ML-r2SCAN+rVV10 predicts that RbIO3(11-20) [R3m] grown on Ru2B3(10-12) [P63/mmc] (remark: this method failed a lab check) has an ideal work of separation (W_sep) of 1.95 J/m².

ML-r2SCAN with HSE06 band edges gives Ni2Si on diamond(001) (remark: this method failed a lab check) an Ec − EF at the interface of 4.60 eV.

ML-r2SCAN predicts that Ba2Al3Si (Pmm2, No. 25) has a modulus of rigidity of 35.9 GPa.

ML-r2SCAN predicts that amorphous B58Ge42 oxide (remark: a learned potential made the glass) has a DC dielectric constant of 4.39.